Lu₁₄TaHPt₇O₃₀ [P4/mmm, no. 123] by ML-r²SCAN+rVV10 => ΔH_f -2.9 eV atom⁻¹
B₄P [Cm, no. 8], pair of B_P and P_B antisite defects, charge: 0 by ML-DFT-r2SCAN => swap energy ΔE_swap for two nearby atoms 2.1 eV
Ge₁₋ₓSnₓ (x = 0.03125)/Si heterojunction, (001) orientation, at the in-plane lattice constant of Si by ML-HSE06 + spin-orbit coupling (remark: this method failed a lab check) => conduction band step from the first layer to the second layer -0.4 eV
monolayer MoSi2N4 on TiTe2 by ML-r²SCAN+rVV10 => W_ad (unrelaxed) 0.3 J/m²
monolayer MoTe₂–a-Sc₀.₇Ca₀.₃O₁.₃₅ interface by ML-r²SCAN with hybrid band edges (remark: a learned potential made the glass; this method failed a lab check) => electron tunneling barrier 2.8 eV
SrMg₂Ag [Cmcm, no. 63], pair of Ag_Mg and Mg_Ag antisite defects, charge: 0 by ML-DFT-r2SCAN => swap energy ΔE_swap for two nearby atoms 0.6 eV
Nb2Se on Si(111) by ML-DFT-r2SCAN => interfacial energy σ 0.4 J/m²
a-ZrAlOxNy (Zr:Al = 86:14, O:N = 68:32) by ML-r²SCAN+rVV10 (remark: a learned potential made the glass) => ΔE_form -2.9 eV atom⁻¹
Ge₁₋ₓSnₓ (x = 0.125)/GaAs₁₋ₓSbₓ (x = 0.75) heterojunction, (001) orientation, at the in-plane lattice constant of Zn₀.₆₂₅Cd₀.₃₇₅Se by ML-HSE06 + spin-orbit coupling (remark: this method failed a lab check) => valence band step from the second layer to the first layer 0.0 eV
I4/mmm WSi2(110) on I4/mmm Pr2O2Te(102) by ML-r²SCAN+rVV10 with HSE06 band edges (remark: this method failed a lab check; 4f levels left out) => E_c − E_F at the interface 1.2 eV
CsLaTa₂O₇ [Pmc2₁, no. 26] by ML-DFT-r2SCAN => electronic contribution to the dielectric constant 4.1
P213 RhSi(100) on P-3m1 MgBe2N2(10-11) by ML-r²SCAN+rVV10 with HSE06 band edges (remark: this method failed a lab check) => E_c − E_F at the interface 3.6 eV
LiTbO2 [Pnma], Li on Tb's site by ML-DFT-HSE06 (remark: further charges may be stable; 4f levels left out) => (0/1+) defect level above the top of the valence band 0.7 eV
a-Ge₀.₂Si₀.₁₅Te₀.₆₅ by ML-r²SCAN with HSE06's shift (remark: a learned potential made the glass; this method failed a lab check) => predicted Tauc gap 0.7 eV
SrZn₈ [P3̄m1, no. 164], (011̄2)-oriented surface by ML-DFT-r2SCAN => specific surface energy 0.8 J/m²
In₃AsSe₃ [Cm, no. 8], evaluated at temperature T = 300 K by ML-r²SCAN+rVV10 => phonon thermal conductivity of the isotopically pure crystal 2.4 W/(m·K)
RbBaAsS₄ [Pnma, no. 62] by ML-r²SCAN and r²SCAN+rVV10 => electronic contribution to the dielectric constant 4.2
Rb₂CsCd₂Cl₇ [I4/mmm, no. 139] by ML-r²SCAN+rVV10 => electron effective mass m* 0.5 m_e
Si3S7 [P21/c] by ML-r²SCAN+rVV10 => ΔH_f -0.6 eV atom⁻¹
Co₂(CO₃)Cl₂ [P2₁/m, no. 11] by ML-r²SCAN+U => G 22 GPa
KYGeS₃ [P2₁/m, no. 11] by ML-DFT-r2SCAN => electronic dielectric permittivity ε_el (r2SCAN meta-GGA) 5.6
a-Si₀.₁₃Se₀.₈₇ by an ML model of a learned potential => ρ_mass 3.7 g/cm³
Li₂B [R3m, no. 160], (0001)-oriented surface by ML-DFT-r2SCAN => specific surface energy 0.4 J/m²
Hf(0001)/Si₃N₄(101̄0) (β-silicon nitride structure) interface by ML-r²SCAN+rVV10 with HSE06 band edges => E_c − E_F at the interface 2.9 eV